Compound & Theory & Remark & Effective work function [eV] \\
\hline
Au3Fe gate on a-HfO2 & ML-r2SCAN & a learned potential made the glass; this method failed a lab check & 4.66 \\